ML estimates for real and hypothetical materials

When LaPt3Au (P21/m) is calculated with ML-r2SCAN, the interband part of Im ε(ω) at a photon energy of 2 eV is 21.3.
When Se4Ru2PdGa (R-3m) is calculated with ML-r2SCAN, the interband part of Im ε(ω) at a photon energy of 2 eV is 15.3.
When LiRhIn2 (Fm-3m, no. 225) is calculated with ML-r2SCAN, the interband part of Im ε(ω) at a photon energy of 2 eV is 6.9.
When Y2GaP3 (Pmn2_1, no. 31) is calculated with ML-r2SCAN+rVV10, the interband part of Im ε(ω) at a photon energy of 2 eV is 9.2.
We ran ML-r2SCAN on Ta3Mo2Bi2 (P4/mmm, no. 123) and found that its interband part of Im ε(ω) at a photon energy of 2 eV is 25.7.
When Sr2LaYZn4Pd4 (I-4m2, no. 119) is calculated with ML-r2SCAN, the interband part of Im ε(ω) at a photon energy of 2 eV is 12.2.
We ran ML-r2SCAN on NbFe6Pd2Pt24 (C2/m, no. 12) and found that its interband part of Im ε(ω) at a photon energy of 2 eV is 32.3.
When DyHfCo3P5Pt4 (P4/mmm, no. 123) is calculated with ML-r2SCAN, the interband part of Im ε(ω) at a photon energy of 2 eV is 16.8.
When Sr4AgIn12 (Im-3m, no. 229) is calculated with ML-r2SCAN, the interband part of Im ε(ω) at a photon energy of 2 eV is 15.0.
We ran ML-r2SCAN on SmAuGe (P6_3/mmc, no. 194) and found that its interband part of Im ε(ω) at a photon energy of 2 eV is 15.6.
We ran ML-r2SCAN on ScLi2Sb (P4/mmm) and found that its interband part of Im ε(ω) at a photon energy of 2 eV is 7.2.
When ZnInSi2 (Cmmm, no. 65) is calculated with ML-r2SCAN, the interband part of Im ε(ω) at a photon energy of 2 eV is 25.0.
When W2Mo3Si3 (I4/m, no. 87) is calculated with ML-r2SCAN, the interband part of Im ε(ω) at a photon energy of 2 eV is 24.5.
When SnIrO3 (P2_1/m, no. 11) is calculated with ML-r2SCAN+rVV10, the interband part of Im ε(ω) at a photon energy of 2 eV is 3.34.
When Sm5Ni2Te (I4/mcm) is calculated with ML-r2SCAN, the interband part of Im ε(ω) at a photon energy of 2 eV is 15.6.
We ran ML-r2SCAN on Lu6Sc3NiPtAu3 (Cm, no. 8) and found that its interband part of Im ε(ω) at a photon energy of 2 eV is 15.9.